ML estimates.

InSrTi6 in Pm-3 was studied in ML-r2SCAN, where its cohesive energy with spin-orbit coupling equals 3.91 eV/atom. Within ML-r2SCAN, Al2AuCa2Mn in C2/m is found to have an interband ε2 (0.5 eV) of 57.